Rough figures, taken from calculations and perturbed at random.

[approximate r²SCAN+rVV10 with HSE06 band edges] The hole barrier from the lower sheet into the upper for LaOBr on HfS2 (remark: this method failed a lab check: barrier for holes) is 1.57 eV.
Using approximate DFT-HSE06, we find that the binding energy (positive if they attract) (between neutral defects) for a B vacancy defect complexed with a substitutional Be impurity at the B site (VB–BeB) in c-boron nitride (remark: Be_B–v_B can rearrange into a lower defect) is 1.27 eV.
Within the approximate DFT-HSE06 approximation, the segregation energy (from the interior of In0.5Ga0.5As) for the Al-for-Ga or Al-for-In substitution at the heterointerface of In0.5Ga0.5As on (001)-oriented InP (1.43×10¹⁴ per cm²) takes the value -0.1 eV.
The predicted segregation energy from the bulk for substitutional B on Si site 1 (1 Ge and 3 Si neighbors) in layer 2 of the a-Ti0.50(Si,Ge)0.50/Si0.5Ge0.5 interface (sample 13), using approximate r²SCAN (VASP, relaxed), is about -0.35 eV.
Turning to I4/mmm Na3PaF8 (001) on top of Pnma MoO3 (100), the approximate r²SCAN+rVV10 with HSE06 band edges valence offset (film less substrate) amounts to about 2.3 eV.
For the partition energy (inside In0.5Al0.5As less inside In0.5Ga0.5As) of scandium incorporated on aluminum, gallium or indium sites at the interface between In0.5Al0.5As and the In0.5Ga0.5As(001) substrate (1.44×10¹⁴ per cm²), approximate DFT-r2SCAN yields 0.01 eV.
Q: What is the approximate r²SCAN+rVV10 with HSE06 band edges electron barrier from the lower sheet into the upper for ZrS3 on PtTeSe? A: -0.2 eV.
Approximate DFT-HSE06 predicts the migration barrier (within the (0 0 1) plane) for Ge hopping between interstitial positions in 4H-carborundum (q=+2) to be 1.70 eV.
